These calculated values have been blurred a little, so none is exact.

The approximate hybrid DFT (HSE06) data give the transition level below conduction band (+2/0) for F on O's site next to In on Zn's site in wurtzite ZnO (P63mc) as -0.6 eV.
In approximate r2SCAN+rVV10 with HSE06 band edges, the conduction offset (film less substrate) associated with the monoclinic TiS3(001)/tetragonal CaO2(001) heterointerface is about -3.55 eV.
We report the approximate HSE06 with spin–orbit coupling hole barrier from the first layer into the second for the GaPSb (Sb content 87.5%)/CdSSe (Se content 37.5%) heterojunction on a (110) InP substrate as about 1.8 eV.
For CdSe(0001) contacted by Zr2Pd (remark: this method failed its lab check), the electron barrier expected from approximate r2SCAN with HSE06 band edges is about -0.4 eV.
When tetragonal TaP(101) on a hexagonal InGaO3(10-10) substrate (remark: this method failed a lab check: work of separation) is treated with approximate r2SCAN+rVV10, the work of separation is about 2.38 J/m².
In approximate r2SCAN+rVV10, the unrelaxed work of separation associated with Au(110)/1L h-BN is about 0.6 J/m².
Turning to B substituting for Al, Ga or In at the In0.5Al0.5As/In0.5Ga0.5As(001) interface (1.44×10¹⁴ cm⁻²), the approximate hybrid DFT (HSE06) shift of the band offsets (In0.5Al0.5As less In0.5Ga0.5As) amounts to about 0.01 eV.
In this work, the conduction offset (film less substrate) for the pyrochlore Gd2Ti2O7(100)/hexagonal CdSe(11-20) heterointerface (remark: 4f levels left out) at the approximate r2SCAN+rVV10 with HSE06 band edges level is about 1.97 eV.
The approximate DFT (r2SCAN) result for the unrelaxed work of separation of the crystalline Rh3Hf–amorphous HfO2 interface, with 2 interfacial O atoms per nm² (remark: a learned potential made the glass) is 3.63 J/m².
Approximate hybrid DFT (HSE06) puts the metastable transition level below conduction band (+5/+4) for N_O–H_i in HfO4Si (I41/amd) at 7.11 eV.
The approximate DFT (r2SCAN) number for the transition level above valence band (0/-1) of Mg on Si's site next to interstitial O in β-Si3N4 (P63/m) (remark: Mg_Si–O_i(0) can rearrange into a lower defect; Mg_Si–O_i can rearrange into a lower defect) is about 0.64 eV.
The approximate hybrid DFT (HSE06) result for the binding energy (positive if they attract) (between neutral defects) of Be_Si–Be_Si in 4H-CSi (remark: Be_Si–Be_Si(0) may not be converged; Be_Si–Be_Si can rearrange into a lower defect) is about 0.4 eV.
For a system consisting of selenium substituted for nitrogen at the interface of Al0.25Ga0.75N grown on GaN(0001) (2.85×10¹⁴ cm⁻²), the approximate hybrid DFT (HSE06) segregation energy (from the interior of GaN) is about -0.05 eV.
The approximate DFT (r2SCAN) value of the metastable transition level above valence band (+1/0) for F_O–V_O in alpha-quartz GeO2 (P3121) is 3.55 eV.
The approximate PBE0 binding energy (positive if they attract) (Mg_Hf(0) + Zr_Hf(0) → Mg_Hf–Zr_Hf(0)) for Mg_Hf–Zr_Hf in monoclinic HfO2 (P21/c) is about -0.06 eV.
System: diffusion of interstitial helium in rutile O2Sn (P42/mnm, net charge 0); functional: approximate hybrid DFT (HSE06); migration barrier (along [0 0 1]): about 0.4 eV.
The value we adopt for the approximate hybrid DFT (HSE06) migration barrier (along [0 0 1]) of vacancy-mediated nitrogen diffusion on the oxygen sublattice in polar orthorhombic HfO2 (Pca21, singly negative) (remark: The program warned of excitonic_instability at the lowest form or on the highest hop, so an electronic state may not be the lowest; At the highest saddle the closed shell isn't the lowest electronic state; If the spin changes on the way, to 2 unpaired electrons, the barrier in HSE06 could be as low as 3.03 eV) is 2.86 eV.
